aluminium trifluoride (AlF<sub>3</sub>) (Im-3, No. 204) by ML-r2SCAN shifted to the HSE06 gap → refractive index at long wavelengths 1.371
Cu<sub>8</sub>Si<sub>3</sub>GePb<sub>4</sub>O<sub>24</sub> (R3, No. 146) by ML-r2SCAN+U shifted to the HSE06 gap → refractive index at long wavelengths 2.08